Rough figures, taken from calculations and perturbed at random.

Checked the approximate r2SCAN band line-up shift (Si0.75Ge0.25 minus Si) for the Si0.75Ge0.25/Si(110) heterojunction with O incorporated interstitially at the interface (1.19×10¹⁴ atoms/cm²) (remark: the alloy is an ordered stand-in) and got about -0.02 eV.
For Fe in place of Ga or In at the interface of In0.25Ga0.75As on GaAs(001) (1.56×10¹⁴ per cm²), we find the approximate HSE06 change in the band offsets of In0.25Ga0.75As relative to GaAs to be about 0.00 eV.
Turning to substitutional Sn on Ge or Si sites at the Si0.5Ge0.5/Ge(001) interface (1.55×10¹⁴ atoms/cm²) (remark: the alloy is an ordered stand-in), the approximate HSE06 band line-up shift (Si0.5Ge0.5 minus Ge) amounts to about 0.00 eV.
According to approximate r2SCAN, the change in the band offsets of In0.25Ga0.75N relative to GaN for the P-on-N substitutional defect at the interface of In0.25Ga0.75N on (0001)-oriented GaN (2.85×10¹⁴ atoms/cm²) equals -0.13 eV.
At the approximate r2SCAN level, the change in the band offsets of AlN relative to GaN for boron substituted for aluminum or gallium at the interface between AlN and the GaN(0001) substrate (0.71×10¹⁴ atoms/cm²) is about 0.03 eV.
Density functional theory with approximate HSE06 puts the shift in the band lineup of Ge with respect to Si for O in an interfacial interstitial site of the Ge-on-Si(111) heterostructure (1.95×10¹⁴ atoms/cm²) at about -0.03 eV.
With the approximate r2SCAN functional, the change in the band offsets of Al0.5Ga0.5As relative to GaAs for the Sb-on-As substitutional defect at the interface of Al0.5Ga0.5As on (001)-oriented GaAs (1.56×10¹⁴ atoms/cm²) works out to about -0.01 eV.
We report the approximate r2SCAN shift in the band lineup of Ge with respect to Si for the Ge/Si(111) heterojunction with Sn on an interfacial Ge or Si site (1.95×10¹⁴ atoms/cm²) as about 0.0 eV.
The approximate r2SCAN prediction for the change in the band offsets of In0.5Al0.5As relative to In0.5Ga0.5As of the N-on-As substitutional defect at the interface of In0.5Al0.5As on (001)-oriented In0.5Ga0.5As (0.72×10¹⁴ atoms/cm²) is about 0.01 eV.
The approximate r2SCAN functional places the band line-up shift (Si0.5Ge0.5 minus Si) for Pb_Ge or Pb_Si at the Si0.5Ge0.5/Si(111) interface (0.65×10¹⁴ atoms/cm²) (remark: the alloy is an ordered stand-in) at 0.01 eV.
System: Pb in place of Ge or Si at the interface of Ge on Si(110) (1.59×10¹⁴ per cm²); functional: approximate HSE06; shift in the band lineup of Ge with respect to Si: about 0.0 eV.
With the approximate r2SCAN functional, the band line-up shift (Si0.5Ge0.5 minus Si) for Sn in place of Ge or Si at the interface of Si0.5Ge0.5 on Si(111) (1.95×10¹⁴ per cm²) (remark: the alloy is an ordered stand-in) works out to 0.0 eV.
The change in the band offsets of In0.5Al0.5P relative to In0.5Ga0.5P for Fe replacing Al, Ga or In at the interface of In0.5Al0.5P grown on (001) In0.5Ga0.5P (1.55×10¹⁴ atoms/cm²), according to approximate r2SCAN, is about 0.02 eV.
When N_Ge or N_Si at the Si0.5Ge0.5/Si(001) interface (1.69×10¹⁴ atoms/cm²) (remark: another sort of site lies lower; the alloy is an ordered stand-in) is treated with approximate r2SCAN, the band line-up shift (Si0.5Ge0.5 minus Si) is about 0.0 eV.
This section concerns iron substituted for gallium or indium at the interface between In0.25Ga0.75N and the GaN(0001) substrate (2.85×10¹⁴ atoms/cm²) (remark: a nearly equal site gives another shift), whose change in the band offsets of In0.25Ga0.75N relative to GaN in approximate HSE06 is -0.05 eV.
If you need the change in the band offsets of In0.5Al0.5P relative to In0.5Ga0.5P for Sc replacing Al, Ga or In at the interface of In0.5Al0.5P grown on (001) In0.5Ga0.5P (1.55×10¹⁴ atoms/cm²), approximate r2SCAN gives 0.01 eV.
Q: What is the approximate HSE06 band line-up shift (Si0.75Ge0.25 minus Si) for C_Ge or C_Si at the Si0.75Ge0.25/Si(110) interface (1.19×10¹⁴ atoms/cm²) (remark: the alloy is an ordered stand-in)? A: -0.01 eV.
